Within ML-DFT (r2SCAN), CrCoRh6 (P4/mmm) is found to have an energy of formation of -0.05 eV/atom.
YAu12 (I4/mmm, No. 139) was studied in ML-DFT (r2SCAN), where its energy of formation equals -0.20 eV/atom.
Ge/Al0.125Ga0.875As0.8125P0.1875 on GaAs(110) was studied in ML-HSE06+SOC (remark: this method failed a lab check), where its hole barrier from the first layer into the second equals 0.73 eV.
Within an ML model of a dielectric-dependent hybrid+SOC, the junction between LaSc0.25Al0.75O3 and SrGe0.75Ti0.25O3 on Ba0.5Pb0.5Hf0.25Sn0.75O3(001) (remark: this method failed a lab check) is found to have an electron barrier from the first layer into the second of -2.06 eV.
Hf3Co8Au (R3m) was studied in ML-DFT (r2SCAN), where its bulk modulus equals 182 GPa.
a Sc2Pt contact to Ge(110) was studied in ML-DFT (r2SCAN), where its interface energy equals -0.29 J/m².
LaVCo4B4 (P4/mmm, No. 123) was studied in ML-r2SCAN, quasi-harmonic to first order, where its mean linear thermal expansion at 300 K by r2SCAN equals 7.2 10⁻⁶/K.
amorphous Ge21In17Ga16Te46 was studied in ML-r2SCAN+rVV10 (remark: a learned potential made the glass), where its density equals 5.63 g/cm³.
Within ML-r2SCAN with HSE06 band edges, Al on Ge's site in Al2GeO5 (Pnnm) (in the growth that favours it most) (remark: further charges may be stable) is found to have a formation energy with Fermi level in mid gap of 0.23 eV.
Within ML-hybrid DFT (HSE06), N on S's site in RhSbS3 (Pnma) (remark: further charges may be stable) is found to have a transition level above valence band (0/-1) of 0.08 eV.
Within ML-DFT (r2SCAN), HfZrSb (Pnma, No. 62) is found to have a plasma frequency of 2.86 eV.
A neutral O vacancy in K6ScNb3Si6O24 (P1) (O-rich) was studied in ML-DFT (r2SCAN), where its defect formation energy equals 5.53 eV.
amorphous Ta69Al25Ni6 was studied in ML-DFT (r2SCAN) (remark: a learned potential made the glass), where its formation energy equals -0.03 eV/atom.
Tl2PdF8 (C2/m) was studied in ML-DFT (r2SCAN), where its mean electron mass equals 0.55 m_e.
Within ML-r2SCAN+rVV10 with HSE06 band edges, Ti(0001) on a B-type pentoxide-structured Nb2O5(100) substrate is found to have an electron barrier of 0.46 eV.
Zr(0001) on a zircon-structured ZrSiO4(101) substrate was studied in ML-r2SCAN+rVV10 with HSE06 band edges, where its electron barrier equals 1.87 eV.
Within ML-r2SCAN+rVV10, Si0.7Zr0.15Ca0.15OxNy glass (N/(N+O) = 0.16) (remark: a learned potential made the glass) is found to have a density of 3.00 g/cm³.
Within ML-r2SCAN+U, Sr2MnHfO6 (P21/c, No. 14) is found to have a hole mass of 3.4 m_e.
Within ML-DFT (r2SCAN), a (001)-oriented surface of BaSn3 (Amm2, No. 38) is found to have an adsorption energy of H by r2SCAN of 0.19 eV.
Within ML-r2SCAN+U+rVV10, Fr2NiF4 (I4/mmm, No. 139) is found to have an energy of formation of -2.64 eV/atom.
A neutral nitrogen monovacancy in La2MnIrN4 (I41/a, No. 88) (μ_N at the N-rich limit) was studied in ML-DFT (r2SCAN), where its defect formation energy equals 0.93 eV.
Within ML-DFT (r2SCAN), an Al3Sc/amorphous Al2O3 stack (remark: a learned potential made the glass) is found to have a unrelaxed work of separation of 1.79 J/m².
Within an ML model of a dielectric-dependent hybrid+SOC, K0.5Ag0.5Ta0.5Nb0.5O3/PbTi0.75Ge0.25O3 on SrTiO3(001) (remark: this method failed a lab check) is found to have a hole barrier from the first layer into the second of -0.73 eV.
Sc7Ti4N8O4 (I4/mmm, No. 139) was studied in ML-DFT (r2SCAN), where its bulk modulus equals 224 GPa.